Calculated results with some random noise added

## TaN (P-6m2), vacancy-mediated platinum diffusion, WC-type, on Ta's site, paired with a vacancy of Ta
approximate r2SCAN results
long-range migration barrier (within the (0 0 1) plane): 4.16 eV

## 3C-SiC, vacancy-assisted S on Si sites (with V_Si) [+1], unpaired electrons: 1
approximate r2SCAN results
diffusion barrier (in all three dimensions): 5.59 eV